Properties predicted by machine learning for real and hypothetical materials (not simulated directly).

Within ML-r²SCAN+rVV10, Sc4AsTe4 [C2/m] is found to have an absorptive part ε_2 of the interband dielectric function averaged from 800 to 2500 nm of 3.5.
Within ML-hybrid DFT (HSE06), monoclinic AlGaSI [P2₁/m, monoclinic] is found to have a predicted electronic band gap E_g with SOC included of 1.18 eV.
tetragonal Sr₇Co₂Re₃IO₁₉ [P4/mmm, tetragonal] was studied in ML-hybrid DFT (HSE06), where its predicted smallest direct gap equals 1.84 eV.
ScRh₃(110)/BaAgSb(0001) was studied in ML-r²SCAN+rVV10, where its closest atomic contact across the interface equals 2.66 Å.
tetragonal Sc₂GeAg₅B₂ [P4/mbm, tetragonal] was studied in ML-DFT (r2SCAN), where its reflectance at a wavelength of 450 nm equals 48.0 %.
Within ML-DFT (r2SCAN), orthorhombic NbSn₂Ir₂ [Amm2, orthorhombic] is found to have a L* of 76.5.
Within ML-DFT (r2SCAN), Zr9Zn2N5 [R-3m] is found to have a solar energy absorption of an opaque layer of 42.8 %.
SrPd5Bi2 [I4/mmm] was studied in ML-DFT (r2SCAN), where its imaginary dielectric function ε_2(633 nm) equals 18.5.
monoclinic TlGaGeS₃ [P2₁/m, monoclinic] was studied in ML-r²SCAN shifted to the HSE06 gap, where its refractive index at a wavelength of 589 nm equals 3.43.
orthorhombic CsCaInS₃ [Pnma, orthorhombic] was studied in ML-DFT (r2SCAN), where its hole density-of-states effective mass equals 3.64 m0.
rhombohedral MnCr₈Si₂Sn₆Pd₂ [R3m, rhombohedral] was studied in ML-DFT (r2SCAN), where its cohesive energy with SOC equals 3.55 eV atom⁻¹.
trigonal Ti₂Au₃Mg [P3̄m1, trigonal] was studied in ML-DFT (r2SCAN), where its total density of states (TDOS) at E_F equals 0.533 per eV per atom.
Within ML-DFT (r2SCAN), CaMnZn4 [F-43m] is found to have a θ_Debye of 333 K.
Nb5Bi4 [I4/m] was studied in ML-DFT (r2SCAN), where its universal anisotropic index equals 2.56.
LaIrBr [C2/m] was studied in ML-r²SCAN+rVV10, where its lowest-energy plasmon equals 8.6 eV.
monoclinic LiAlAg₂B₂Se₆ [P2₁/c, monoclinic] was studied in ML-r²SCAN+rVV10, where its highest phonon frequency ω_max equals 695 1/cm.